Surrogate-model predictions for known or invented materials (not calculations)

When the Hf3Rh5/Ge(111) interface is calculated with ML-r²SCAN with HSE06 band edges (remark: this method failed a lab check), the electron barrier height is 0.6 eV.
When ZrNi on InAlAs2(110) is calculated with ML-r²SCAN with HSE06 band edges (remark: this method failed a lab check), the electron barrier height is 0.4 eV.
When ZrSi on c-BN(110) is calculated with ML-r²SCAN with HSE06 band edges (remark: this method failed a lab check), the electron barrier height is 3.1 eV.
When the Ni4B3/O-terminated diamond(110) interface is calculated with ML-r²SCAN with HSE06 band edges (remark: this method failed a lab check), the electron barrier height is 3.3 eV.
We ran ML-r²SCAN with HSE06 band edges on the IrSn/H-terminated diamond(111) interface (remark: this method failed a lab check) and found that its electron barrier height is 4.8 eV.
When the Nb3Ge/AlP(001) interface is calculated with ML-r²SCAN with HSE06 band edges (remark: this method failed a lab check), the electron barrier height is 0.6 eV.
When the Nb3Sn/ZnSe(001) interface is calculated with ML-r²SCAN with HSE06 band edges (remark: this method failed a lab check), the electron barrier height is 1.2 eV.
We ran ML-r²SCAN with HSE06 band edges on the Pd2As/c-BN(001) interface (remark: this method failed a lab check) and found that its electron barrier height is 3.5 eV.
When the Ti2Pd/AlGaAs2(001) interface is calculated with ML-r²SCAN with HSE06 band edges (remark: this method failed a lab check), the electron barrier height is 0.8 eV.
We ran ML-r²SCAN with HSE06 band edges on the NbSn2/SiGe(001) interface (remark: this method failed a lab check) and found that its electron barrier height is 0.7 eV.
When the TaTe2/6H-SiC(0001) interface is calculated with ML-r²SCAN with HSE06 band edges (remark: this method failed a lab check), the electron barrier height is 0.3 eV.
When the ScPd3/InGaAs2(001) interface is calculated with ML-r²SCAN with HSE06 band edges (remark: this method failed a lab check), the electron barrier height is -0.1 eV.
When the RhIn/diamond(001) interface is calculated with ML-r²SCAN with HSE06 band edges (remark: this method failed a lab check), the electron barrier height is 4.5 eV.
We ran ML-r²SCAN with HSE06 band edges on the Ti2Ga/InGaAs2(001) interface (remark: this method failed a lab check) and found that its electron barrier height is -0.1 eV.
When V3Sb on Ga2AsSb(001) is calculated with ML-r²SCAN with HSE06 band edges (remark: this method failed a lab check), the electron barrier height is 0.2 eV.
When Ti2Pd3 on 4H-SiC(0001) is calculated with ML-r²SCAN with HSE06 band edges (remark: this method failed a lab check), the electron barrier height is 1.4 eV.